Ca1 La1 (Pmma) by ML-r2SCAN => lowest bulk plasmon energy 8.9 eV
quadruple perovskite AgCu3V4O12 by ML-r2SCAN => lowest bulk plasmon energy 8.5 eV
Ga9 Ge1 Ho4 Ir2 (I4/mmm) by ML-r2SCAN => lowest bulk plasmon energy 15.1 eV
Al3 Ba2 Ge4 In1 (P-4m2) by ML-r2SCAN => lowest bulk plasmon energy 12.4 eV
Be1 V2 W1 (Fm-3m) by ML-r2SCAN => lowest bulk plasmon energy 18.2 eV
Ag2 La3 Y3 (P-62m) by ML-r2SCAN => lowest bulk plasmon energy 10.8 eV
Ta1 Te5 (Cmcm) by ML-r²SCAN+rVV10 => lowest bulk plasmon energy 16.2 eV
Al4 Au1 Co1 Y2 (Amm2) by ML-r2SCAN => lowest bulk plasmon energy 14.7 eV
Ag1 Al1 Au2 Sr1 (P4/nmm) by ML-r2SCAN => lowest bulk plasmon energy 9.0 eV
Co5 Rh6 Si1 (P4/mmm) by ML-r2SCAN => lowest bulk plasmon energy 18.5 eV
Cu1 Rh1 Y2 (P21/m) by ML-r2SCAN => lowest bulk plasmon energy 12.0 eV
HfNb2Mo (Immm) by ML-r2SCAN => lowest bulk plasmon energy 11.4 eV